Predictions of a model fitted to DFT (not simulated directly)

We ran ML-r²SCAN on the (100) AlGaCd$_2$Si$_2$ surface in C2, No. 5 and found that its work function Φ is 4.28 eV.

We ran ML-r²SCAN on Sc6TaSi2Sb2Br5 in P4mm and found that its K$_0$ is 30.6 GPa.

When PbSc2Te4 in C2/m is calculated with ML-r²SCAN+rVV10, the average LTC at 300 K excluding isotope scattering, from r2SCAN Boltzmann transport calculations is 1.42 W/m-K.

When lutetium zirconium arsenide (LuZr₂As₃) in Fmmm, #69 is calculated with ML-r²SCAN, the K$_0$ is 111 GPa.

When the (110) Sn$_5$S$_4$ surface in I4/m, No. 87 is calculated with ML-r²SCAN, the N adsorption energy (r2SCAN) is 1.16 eV.

When the 1L-SnO/gold(111) interface is calculated with ML-r²SCAN+rVV10, the unrelaxed work of separation W$_{sep}$ is 1.12 J/m^2.

We ran ML-r²SCAN+U on Co$_6$PbF$_{14}$ in R$\bar{3}$, No. 148 and found that its predicted band gap is 3.61 eV.

We ran ML-HSE06 on substitutional C on the O site in ordered Sr$_{0.2}$Ca$_{0.8}$O in C2/m, No. 12 (remark: further charges may be stable) and found that its (+1/0) defect level above the top of the valence band is 2.10 eV.

When CrMnIr4Y2 in P4/mmm is calculated with ML-r²SCAN, the K$_0$ is 174 GPa.

We ran an ML model of the study of adsorption in HSE06+D4 (starting from r²SCAN's structures) on the (11$\bar{2}$0) IrBa$_4$O$_6$ surface in R$\bar{3}$c, No. 167 and found that its H adsorption energy (HSE06+D4) is -1.05 eV.

When an isolated Ho solute atom in iron (Fe) in Im$\bar{3}$m, No. 229 is calculated with ML-r²SCAN, the impurity solution energy relative to its pure element is 2.07 eV.

We ran ML-r²SCAN on Bi3Hf on amorphous HfO2 with 4.5 O/nm² between them (remark: a learned potential made the glass) and found that its unrelaxed work of separation is 3.06 J/m^2.

We ran ML-r²SCAN on Pt$_3$K$_2$Te$_4$ in Fmmm, No. 69 (remark: without LO-TO splitting) and found that its highest phonon wavenumber at q = 0 (without LO–TO splitting) is 195 cm⁻¹.

We ran ML-HSE06 on Ba3Ga2O6 in I4/mmm and found that its clamped-ion dielectric permittivity ε(∞) is 3.89.

When the aluminum arsenide (001)–titanium carbide interface is calculated with ML-r²SCAN with HSE06 band edges (remark: this method failed a lab check), the E$_c$ − E$_F$ at the interface is 0.59 eV.

We ran ML-r²SCAN+U on Ba2CoTeO6 in C2/m and found that its shear modulus is 47.1 GPa.